Machine-learning estimates, not calculations

ML-predicted HSE06 gives an extra Li atom between lattice sites next to the Si vacancy in 4H-SiC (remark: shallow levels aren't counted) a -2/-3 ionization level above the VBM of 2.44 eV. ML-estimated HSE06 gives interstitial Co next to interstitial Cu in m-HfO2 (remark: shallow levels aren't counted) a transition level below conduction band (0/-1) of 0.9 eV. ML-estimated HSE06 predicts that one W atom in place of a host Al atom with Re on the Al sublattice as its nearest neighbour in α-Al2O3 has a binding energy (positive if they attract) (Re_Al(-1) + W_Al(0) → Re_Al–W_Al(-1)) of 1.45 eV.